Machine-learning estimates, not calculations

Formula & Theory & Remark & Work of separation [J/m²] \\
\hline
tungsten carbide (10-10)/disilicon dinitride oxide (110) interface & ML-estimated r2SCAN+rVV10 & this method failed a lab check: work of separation & 1.81 \\